Surrogate-model predictions

P63/mmc Ru(10-11) on Pmmn Ag3Sn(100)
functional: estimated r2SCAN+rVV10
W_sep: 3.3 J/m²

tetragonal NbTe4 (100) on tetragonal Zr2Si (001)
functional: estimated r2SCAN+rVV10
W_sep: 2.9 J/m²